Estimates for ideal, clean interfaces

Q: What does surrogate r2SCAN+rVV10 give for Fd-3m HfMo2(111) on Pnma TcP3(100) (remark: this method failed a lab check: work of separation)?
A: The work of separation is 4.4 J/m².